Q: What does ML-r2SCAN+rVV10 with HSE06 band edges give for Tl(0001) on Zr-terminated orthorhombic perovskite-structured CaZrO3(010)?
A: The electron injection barrier is 1.99 eV.

Task: estimate the ML-PBEsol+SOC result for orthorhombic Y3Zr3Sn4N2 (space group Cmmm, #65).
Answer: resistivity ρ at 300 K 54 μΩ-cm